Approximate values from a learned model.

BSbMo2Se6S4 (space group Ima2) was studied in ML-r²SCAN+rVV10, where its average electron effective mass equals 1.0 m_e.
Pd with Sb in solid solution (700 K) was studied in ML-DFT-r2SCAN, where its GB segregation free energy equals -0.4 eV.
Within ML-r²SCAN+rVV10, 2L-Zr2AsTe2 (remark: this method failed a lab check) is found to have a work of separation W_sep of 0.36 J m-2.
F-43m AlP(110) on Cmcm InBr(110) was studied in ML-r²SCAN+rVV10 with HSE06 band edges, where its VBO (AlP relative to InBr) equals -0.7 eV.
a Pd6NiSnSi(11-20) slab (space group P-6) was studied in ML-RPBE, where its E_ads(N) from RPBE equals 0.7 eV.
Within ML-DFT-PBEsol, Ti3Ni2 (space group Pmmm) is found to have a bulk modulus of 159 GPa.
Within ML-r²SCAN+rVV10, AlGaN2(100) [Pmc21] [wurtzite (11-20)] grown on copper tantalum sulfide (100) [P-43m], coincidence cell 2 (remark: this method failed a lab check) is found to have a W_sep of 1.0 J m-2.
Within ML-r²SCAN with hybrid band edges, the amorphous Sm0.7Ga0.3O1.5/monolayer tungsten disulfide interface (remark: a learned potential made the glass; this method failed a lab check; 4f levels left out) is found to have a conduction-band offset ΔE_c (Sm0.7Ga0.3O1.5 relative to WS2) of 2.5 eV.
Rh3Se8/zinc selenide (001) was studied in ML-DFT-r2SCAN, where its interface energy per unit area equals 0.8 J m-2.
Within ML-DFT-r2SCAN, tungsten mononitride in contact with amorphous silica (remark: a learned potential made the glass) is found to have an ideal work of separation with unrelaxed surfaces of 1.0 J m-2.
PbZrI6 (space group P-31c) was studied in ML-r²SCAN+rVV10, where its average electron effective mass equals 3 m_e.
Within ML-DFT-r2SCAN, a LiBaBiSO6(100) slab (space group P21) is found to have an E_surf of 0.4 J m-2.
Within ML-DFT-r2SCAN, K4GdNp3O12 (space group C2/m) (at 300 K) is found to have a monoisotopic lattice thermal conductivity of 2.6 W m-1 K-1.
a-BNbOx (B:Nb = 61:39) was studied in ML-r²SCAN+rVV10 (remark: a learned potential made the glass), where its modulus of elasticity in tension equals 49 GPa.
amorphous Si42Zn36As22 oxide was studied in ML-r²SCAN+rVV10 (remark: a learned potential made the glass), where its modulus of elasticity in tension equals 62 GPa.
Cs2TiW3O12 (space group R-3m) was studied in ML-DFT-r2SCAN, where its ion-clamped dielectric constant (r²SCAN) equals 5.2.
Within ML-r²SCAN+rVV10 with HSE06 band edges, purple plague (111)/monolayer germanium monosulfide (remark: this method failed a lab check) is found to have an electron injection barrier of 1.0 eV.
Within ML-r²SCAN+rVV10, amorphous Si52Al29Y19 oxynitride with 70% N (remark: a learned potential made the glass) is found to have a modulus of elasticity in tension of 178 GPa.
Hf2Pd/β-Ga2O3(-201) was studied in ML-DFT-r2SCAN, where its interface energy per unit area equals -3.8 J m-2.
Cu2TiO4 (space group P2/m) was studied in ML-r²SCAN+D4, where its modulus of rigidity (G) equals 46 GPa.
Within ML-DFT-r2SCAN, Ti5VPt2 (space group P-4m2) is found to have a formation energy per atom of -0.7 eV per atom.
Within ML-DFT-r2SCAN, Cu2SiS3 (space group Cc) (remark: without LO-TO splitting) is found to have a highest-frequency Γ mode without LO–TO splitting of 543 cm^-1.
Within ML-r²SCAN+rVV10, graphite/monolayer germanium selenide is found to have a work of separation without relaxation of 0.4 J m-2.
amorphous Si58Al35Ti7 oxynitride with 32% N was studied in ML-DFT-HSE06 (remark: a learned potential made the glass), where its predicted band gap including tail states equals 3.4 eV.
Within ML-r²SCAN+rVV10, CrGaI4 (space group P2/c) (remark: without LO-TO splitting) is found to have a highest-frequency Γ mode without LO–TO splitting of 231 cm^-1.
a-Ge–Si–Se–S (29 at.% Ge, 11 at.% Si, 39 at.% Se and 21 at.% S) was studied in ML-r²SCAN+D3 (remark: a learned potential made the glass), where its formation energy per atom (ΔE_f) equals -0.3 eV per atom.
Within ML-r²SCAN+rVV10, amorphous Ti49Sn44Ge7 oxide (remark: a learned potential made the glass) is found to have a formation energy per atom (E_form) of -2.5 eV per atom.
Within ML-r²SCAN+rVV10 with HSE06 band edges, a barium titanate (11-20) [R3m]/indium antimonide (110) [F-43m] heterostructure is found to have a VBO (BaTiO3 relative to InSb) of -3.2 eV.
Within ML-DFT-r2SCAN, Ca2AlOsO6 (space group P21/c) is found to have an average electron effective mass of 1.6 m_e.
2L-AlSiS3 was studied in ML-r²SCAN+rVV10 (remark: this method failed a lab check), where its work of separation W_sep equals 0.25 J m-2.
Within ML-DFT-r2SCAN, Ge3HfAl2C2 (space group P3m1) is found to have a plasma frequency of 4.7 eV.
amorphous Ag51Sn25Zn24 oxide was studied in ML-DFT-r2SCAN (remark: a learned potential made the glass), where its zero-frequency dielectric constant equals 16.